Surrogate-model predictions

Pm-3m YbIn(110) on Fm-3m ZrO2(110)
functional: estimated r2SCAN+rVV10
remark: this method failed a lab check: work of separation
work of separation: 2.45 J m⁻²

P63/mmc Ti(0001) on R-3m RbLaSe2(0001)
functional: estimated r2SCAN+rVV10
remark: this method failed a lab check: work of separation
work of separation: 0.3 J m⁻²

I4/mmm bismuth oxyselenide (112) with an I4/mcm titanium diantimonide (110) overlayer
functional: estimated r2SCAN+rVV10
remark: this method failed a lab check: work of separation
work of separation: 0.94 J m⁻²

Pmn21 Cu2CdSiSe4 (010) with an I41md niobium phosphide (001) overlayer
functional: estimated r2SCAN+rVV10
remark: this method failed a lab check: work of separation
work of separation: 2.24 J m⁻²